CaCd3O4 (space group Pm-3n), at a temperature of 300 K; ML-DFT-r2SCAN; volumetric specific heat at constant volume: 2.45 MJ/(m³ K)
BaTi4(AsO4)6 (space group R-3), at 300 K; ML-DFT-r2SCAN; volumetric specific heat at constant volume: 2.09 MJ/(m³ K)
KHgVO4 (space group Cmcm), at a temperature of 300 K; ML-DFT-r2SCAN; volumetric specific heat at constant volume: 2.09 MJ/(m³ K)
Ca2Sb2Se6 (space group P2_1/c), at a temperature of 300 K; ML-r2SCAN+rVV10; volumetric specific heat at constant volume: 1.46 MJ/(m³ K)